Values estimated by a neural network for real and hypothetical materials (not calculations).

When the junction between Hg0.375Cd0.125Mg0.5Te and Zn0.3125Cd0.6875Te (substrate: MgTe(001)) is calculated with ML-HSE06+SOC (remark: this method failed a lab check), the conduction band offset ΔEc (positive if lower in Hg0.375Cd0.125Mg0.5Te) is 0.18 eV.
When the junction between In0.0625Al0.5Ga0.4375As0.875P0.125 and Zn0.1875Mg0.8125Se (substrate: GaAs(001)) is calculated with ML-HSE06+SOC (remark: this method failed a lab check), the conduction band offset ΔEc (positive if lower in In0.0625Al0.5Ga0.4375As0.875P0.125) is -0.14 eV.
When the junction between In0.625Ga0.375As0.5625Sb0.4375 and InAs0.4375P0.5625 (substrate: GaSb(001)) is calculated with ML-HSE06+SOC (remark: this method failed a lab check), the conduction band offset ΔEc (positive if lower in In0.625Ga0.375As0.5625Sb0.4375) is -0.01 eV.
When the junction between Ge0.96875Sn0.03125 and silicon (substrate: Si0.75Ge0.25(001)) is calculated with ML-HSE06+SOC (remark: this method failed a lab check), the conduction band offset ΔEc (positive if lower in Ge0.96875Sn0.03125) is -0.53 eV.